Output of a DFT surrogate for materials that may not exist

[ML-r2SCAN] MnCo₃ (Fmmm, orthorhombic), cobalt–manganese anti-site defect pair, charge: 0: energy required to interchange two atoms on nearby lattice sites = 0.0 eV
[ML-r2SCAN+rVV10] non-crystalline ZrZnOxNy (Zr:Zn = 85:15, O:N = 80:20) (remark: a learned potential made the glass): formation energy per atom (E_form) = -3.0 eV per atom
[ML-HSE06] Na₇NbO₆ (R3, rhombohedral), V_Na defect (remark: further charges may be stable): trap level Et − Ev (0/-) = 1.0 eV
[ML-r2SCAN+rVV10] non-crystalline La₀.₅₈Nb₀.₂₃Ti₀.₁₉O₁.₈₂₅ (remark: a learned potential made the glass): dens. = 5.6 g/cm³
[ML-r2SCAN] LaNa₂P₂ (I4/mmm, tetragonal): predicted bandgap = 0.0 eV
[ML-r2SCAN] MnTaTe₂ (Pm, monoclinic): modulus of rigidity (G) = 17 GPa
[ML-r2SCAN] NiMn₂Se₄ (Fd3̄m, cubic): enthalpy of formation = -0.6 eV per atom
[ML-r2SCAN+U and HSE06] BiFeO(VO4) (P21/c): high-frequency relative permittivity = 4.8